formula	space group	functional	result
RbHf6GaTe9S5	P-1	ML-r2SCAN+rVV10 shifted to the HSE06 gap	efficiency of an ideal solar cell 0.5 μm thick by direct absorption 19 %
Cl6Cs2CuF	I4/mmm	ML-HSE06	estimated least direct gap 1.6 eV
AuCuGeTi	I-4m2	ML-r²SCAN	resistivity times mean free path along worst axis 27 ×10⁻¹⁶ Ω m²
Mn6NiFe	Cmmm	ML-r²SCAN	Poisson ratio 0.24
Bi2Ge2Ni4Ti3	I-42m	ML-r2SCAN shifted to the HSE06 gap	refractive index at 589 nm (along c) 5.2
BaO8Ru2Y	P-1	ML-r2SCAN+U	largest spin moment within a sphere 1.0 μB
Bi4FeGa6Se7Zn3	R3m	ML-r2SCAN+rVV10	elastic constant (C11) 86 GPa
ordered SrMn2Sb1.2As0.8	P-3m1	ML-r2SCAN+rVV10	log moment slope with log volume 0.3